Estimates from a network trained on simulations for possibly hypothetical materials (not simulated directly):

We ran ML-r²SCAN on a neutral Se vacancy in Cu6TeAs2Se7 (Pmn21) (Se-rich) and found that its formation enthalpy is 1.21 eV.
We ran ML-r²SCAN on a neutral oxygen vacancy defect (v_O) in Sr4TiCr4Pb3O24 (P-1) (μ_O at the O-rich limit) and found that its formation enthalpy is 0.95 eV.
We ran ML-r²SCAN on a neutral silicon vacancy defect (v_Si) in cobalt aluminum silicide (Co3Al2Si2) (F-43m) (μ_Si at the Si-rich limit) and found that its formation enthalpy is 2.34 eV.
When a neutral O vacancy in Cs4Nb3Rh3O14 (P-3) (O-rich) is calculated with ML-r²SCAN, the formation enthalpy is 3.62 eV.
We ran ML-r²SCAN on a neutral oxygen vacancy defect (v_O) in cesium beryllium phosphate (CsBePO4) (Pnma) (μ_O at the O-rich limit) and found that its formation enthalpy is 5.09 eV.
When a neutral oxygen vacancy defect (v_O) in Sr2TiSiO6 (P212121) (μ_O at the O-rich limit) is calculated with ML-r²SCAN, the formation enthalpy is 5.75 eV.
We ran ML-r²SCAN on a neutral iridium vacancy defect (v_Ir) in Mg-Ir-Ag compound Mg6Ir3Ag (P21/m) (μ_Ir at the Ir-rich limit) and found that its formation enthalpy is 0.85 eV.
We ran ML-r²SCAN on a neutral gallium vacancy defect (v_Ga) in Mg-Zn-Ga compound Mg2Zn3Ga (P63/mmc) (μ_Ga at the Ga-rich limit) and found that its formation enthalpy is 0.79 eV.
When a neutral magnesium vacancy defect (v_Mg) in Mg-Rh-Sn compound Mg3Rh4Sn13 (Pm-3n) (μ_Mg at the Mg-rich limit) is calculated with ML-r²SCAN, the formation enthalpy is 0.93 eV.
When a neutral zirconium vacancy defect (v_Zr) in Zr-Zn-Al compound Zr3Zn4Al5 (Pmmm) (μ_Zr at the Zr-rich limit) is calculated with ML-r²SCAN, the formation enthalpy is 3.01 eV.
When a neutral Te vacancy in AsLu3Te2 (Immm) (Te-rich) is calculated with ML-r²SCAN+rVV10, the formation enthalpy is 3.74 eV.
We ran ML-r²SCAN on a neutral oxygen vacancy defect (v_O) in indium titanium niobium oxide (In2TiNb12O33) (Cmmm) (μ_O at the O-rich limit) and found that its formation enthalpy is 4.36 eV.